ML-r2SCAN meta-GGA gives La4Al2Zn4PdPt9 [P1] a Debye temperature of 220 K.
ML-r²SCAN + spin-orbit coupling predicts that tetragonal RbCdCl₂F [P4/mmm, tetragonal] has a conduction spin splitting of 0 meV.
ML-r²SCAN+rVV10 predicts that a-In₀.₅₈B₀.₂₂Zn₀.₂Ox (remark: a learned potential made the glass) has a mean bond length of 2.03 Å.
ML-r2SCAN meta-GGA predicts that tetragonal ZrCoRuSi₂ [I4̄m2, tetragonal] has a universal anisotropy index of 0.15.
ML-r2SCAN meta-GGA gives rhombohedral La₂MnScO₆ [R3̄, rhombohedral] a magnetisation of 0.25 T.
ML-r2SCAN meta-GGA predicts that cubic Sc₃Ni₆Ag₂ [Im3̄m, cubic] has an interband ε2 (5 eV) of 5.9.
ML-r2SCAN meta-GGA predicts that Ru11Ta5O26 [C2/m] has a magnetisation of 0.03 T.
ML-r2SCAN meta-GGA gives tetragonal MnPd₅Sb [P4/mmm, tetragonal] a reflectance (633 nm) of 62 %.
ML-r2SCAN meta-GGA gives rhombohedral Mg₄Nb₂MoO₁₂ [R3m, rhombohedral] a largest harvesting figure of 16.0 GPa.
ML-r²SCAN+rVV10 shifted to the HSE06 gap gives orthorhombic Cs₂CdTe₂ [Ibam, orthorhombic] a direct absorption at 589 nm of 0 per μm.
ML-r2SCAN meta-GGA predicts that tetragonal NpAu₂Ge₂ [I4/mmm, tetragonal] has a largest spin moment within a sphere of 4.0 μB.
ML-r²SCAN+rVV10 with HSE06 band edges predicts that a N dopant on a S site (NS) in orthorhombic HgCdS₂ [Pmn2₁, orthorhombic] (in the growth that favours it most) (remark: further charges may be stable) has a formation energy with Fermi level at valence band top (charge -1) of 4.7 eV.
ML-r²SCAN+rVV10 gives cubic AlP (110) on top of γ′-Cu₃Al (021), fit 2 a shortest distance across of 2.2 Å.
ML-r²SCAN+rVV10 gives hexagonal Ru (101̄0) on top of cubic LaPd₃ (100), fit 3 a shortest distance across of 2.6 Å.
ML-r2SCAN meta-GGA predicts that Ag2MgIn2S5 [Cm] has a widest phonon gap of 23 cm-1.
ML-r2SCAN meta-GGA gives monoclinic Sc₆Si₃Sn₃Mo₄ [C2/m, monoclinic] a highest plasma frequency of 2.2 eV.